formula, symmetry, case, theory, remark, result
1L-HfSe₂/Ir (110) interface, -, -, ML-r2SCAN+rVV10 with HSE06 band edges, this method failed a lab check, φBn 0.42 eV
La₆Bi₂AsN₃Cl₁₂, P1, -, ML-r2SCAN, -, ε∞ 4.82
As₇Se₂, R-3, -, ML-r2SCAN+rVV10, -, formation energy from the elements 0.01 eV atom⁻¹
C8H7N3S2, P212121, -, ML-HSE06, -, estimated bandgap energy 3.38 eV
Pt2IrZn2, C2/m, -, ML-r2SCAN, -, K0 217 GPa
BaSrGa₄O₈, Imm2, "neutral oxygen monovacancy, O-rich regime", ML-r2SCAN, -, E_f 4.05 eV
AgCuGa₂Se₄, I-4, (1 0 1)-oriented surface, ML-r2SCAN, -, E_surf 0.38 J/m2
IrPdPt, P-3m1, "neutral Pd vacancy, Pd-rich", ML-r2SCAN, -, E_f 1.05 eV